{"formula": "Bi₄Rh₃Ni₃Y₆Ge₂", "sg": "Pmm2", "xc": "ML-DFT (r2SCAN)", "formation energy [eV/atom]": -0.83}